Surrogate-model predictions

- orthorhombic ZrGe(110)/hexagonal MoP(10-11) interface: estimated r2SCAN+rVV10 work of separation 2.86 J/m²